# Values estimated by a neural network for real and hypothetical materials (not simulated directly)

formula & symmetry & functional & hole density of states mass [m_e] \\
\hline
cubic V₂Co₂GaBi & Fm-3m & ML-DFT (r2SCAN) & 4.5 \\
tetragonal NaAuS₂ & P4/mbm & ML-r2SCAN+rVV10 & 2.30 \\
Cs2NaFe3F12 & R-3m & ML-r2SCAN+U & 6.9 \\
monoclinic Sr₂Y₃Cu₃O₈ & P2₁/m & ML-DFT (r2SCAN) & 14.5 \\